Estimates for ideal, clean interfaces

ThS2(100) [Pnma] on a LaOBr(001) [P4/nmm] substrate | ML-r2SCAN+rVV10 | work of separation per unit area 0.23 J m⁻²
FePd(101) [P4/mmm] on an Y4C5(100) [Pbam] substrate | ML-r2SCAN+rVV10 | work of separation per unit area 2.03 J m⁻²